Machine-learning estimates, not calculations

estimated r2SCAN run on wurtzite AlN (P6₃mc, #186), diffusion of the O_N-V_N complex, q=0 finished: migration barrier = 4.84 eV
ML-estimated HSE06 run on rutile TiO₂ (P4₂/mnm, #136), F interstitial migration, q=+1 finished: migration barrier = 1.94 eV
estimated HSE06 run on CaF2 (Fm-3m), Hf migration by the interstitial mechanism, fluorite-type, charge +4 finished: migration barrier = 2.81 eV
surrogate r2SCAN run on zinc-blende BN (F4̄3m, #216), Ge interstitial migration, q=+2 finished: migration barrier = 2.8 eV
ML-r2SCAN run on diamond-cubic C (Fd3̄m, #227), diffusion of the Fe_C-V_C complex, q=+2 finished: migration barrier = 8.6 eV
ML-HSE06 run on rock-salt MgO (Fm3̄m, #225), P interstitial migration, q=+5 finished: migration barrier = 3.2 eV
estimated r2SCAN run on wurtzite ZnO (P6₃mc, #186), diffusion of the Zr_Zn-V_Zn complex, q=-2 finished: migration barrier = 1.43 eV
ML-r2SCAN run on bixbyite Sc₂O₃ (Ia3̄, #206), diffusion of the Cl_O-V_O complex, q=+3 finished: migration barrier = 1.71 eV
surrogate r2SCAN run on BAs (F-43m), Cu migration by the vacancy mechanism, zinc-blende, on B's site, paired with a vacancy of B, charge -1 finished: migration barrier = 3.41 eV
ML-estimated r2SCAN run on β-Ga₂O₃ (C2/m, #12), P interstitial migration, q=-1 finished: migration barrier = 0.86 eV
ML-r2SCAN run on θ-Al₂O₃ (C2/m, #12), Te interstitial migration, q=+6 finished: migration barrier = 3.08 eV
ML-HSE06 run on 4H-SiC (P6₃mc, #186), diffusion of the Ta_Si-V_Si complex, q=+1 finished: migration barrier = 6.25 eV
surrogate r2SCAN run on zircon-type ZrSiO₄ (I4₁/amd, #141), Sn interstitial migration, q=+4 finished: migration barrier = 1.39 eV
surrogate r2SCAN run on bulk 2H-WSe₂ (P6₃/mmc, #194), Be interstitial migration, q=0 finished: migration barrier = 1.18 eV
ML-estimated r2SCAN run on fluorite-type CoSi₂ (Fm3̄m, #225), diffusion of the Ag_Si-V_Si complex finished: migration barrier = 1.88 eV
ML-r2SCAN run on TaN (P-6m2), Au migration by the vacancy mechanism, WC-type, on N's site, paired with a vacancy of N finished: migration barrier = 4.73 eV